# Surrogate-model predictions for materials that may not exist (not calculations)

## Zr2Pt2Cu2InZn (space group P-4m2)
ML-r2SCAN results
predicted band gap with SOC: 0.00 eV

## K2HgOsPtBr7Cl3 (space group Amm2)
ML-HSE06 results
predicted band gap with SOC: 1.60 eV

## Sc8BiP5 (space group I-4)
ML-r²SCAN+rVV10 results
predicted band gap with SOC: 0.00 eV

## Ag4In2Ge (space group P-1)
ML-r2SCAN results
predicted band gap with SOC: 0.00 eV

## Sc9HfC2 (space group P4/mmm)
ML-r2SCAN results
predicted band gap with SOC: 0.00 eV

## Ni7AuSb2 (space group I4/mmm)
ML-r2SCAN results
predicted band gap with SOC: 0.00 eV

## Ni4Pd9S3 (space group I4/mmm)
ML-r2SCAN results
predicted band gap with SOC: 0.00 eV

## Lu2Zr2TePt (space group F222)
ML-r2SCAN results
predicted band gap with SOC: 0.00 eV

## NiCoSe4 (space group P2/m)
ML-HSE06 results
predicted band gap with SOC: 0.02 eV

## Rb5Mg2Mo4As3O23 (space group P-4b2)
ML-HSE06 results
predicted band gap with SOC: 4.01 eV

## TaSnSbPb2F14 (space group P-1)
ML-HSE06 results
predicted band gap with SOC: 4.77 eV

## Cd4PdSe6 (space group P-3)
ML-HSE06 results
predicted band gap with SOC: 0.68 eV

## BeMnAlBO6 (space group P21/c)
ML-HSE06 results
predicted band gap with SOC: 3.28 eV

## C13H13ClN2OCa (space group P-1)
ML-HSE06 results
predicted band gap with SOC: 3.60 eV

## CrTe2O5 (space group Cc)
ML-HSEsol results
predicted band gap with SOC: 2.59 eV

## CaLaMgAg (space group P4mm)
ML-r2SCAN results
predicted band gap with SOC: 0.00 eV

## BaRhSnZn2 (space group I4mm)
ML-r2SCAN results
predicted band gap with SOC: 0.00 eV

## Ag2SbSeS2 (space group Cmc21)
ML-r²SCAN+rVV10 results
predicted band gap with SOC: 0.00 eV

## Ba3MnPu2O9 (space group P321)
ML-r²SCAN+U results
predicted band gap with SOC: 0.88 eV

## La2LiGaSe5 (space group Cmc21)
ML-HSE06 results
predicted band gap with SOC: 1.65 eV

## SrYIn (space group P-1)
ML-HSE06 results
predicted band gap with SOC: 0.03 eV

## Bi3ScS6 (space group R-3)
ML-HSE06 results
predicted band gap with SOC: 1.75 eV

## Sc8InTe4Se3 (space group P1)
ML-r2SCAN results
predicted band gap with SOC: 0.00 eV

## Sr3LaIn3TaO12 (space group Amm2)
ML-r2SCAN results
predicted band gap with SOC: 0.02 eV

## Mg5Au2Al (space group Pbam)
ML-r2SCAN results
predicted band gap with SOC: 0.00 eV

## NiCZnGa (space group Pmmm)
ML-r2SCAN results
predicted band gap with SOC: 0.01 eV

## Ca3Tl2F8 (space group P2/m)
ML-HSE06 results
predicted band gap with SOC: 4.87 eV

## Cs2S (space group Fm-3m)
ML-HSE06 results
predicted band gap with SOC: 2.94 eV

## Y4PtIn (space group P-3m1)
ML-r2SCAN results
predicted band gap with SOC: 0.00 eV

## Bi2Mn4O17 (space group P-3m1)
ML-r²SCAN+rVV10 results
predicted band gap with SOC: 1.18 eV

## Cs3Hg2Cl7 (space group P21/m)
ML-HSE06 results
predicted band gap with SOC: 3.42 eV

## YPd9Pt2 (space group P4/mmm)
ML-r2SCAN results
predicted band gap with SOC: 0.00 eV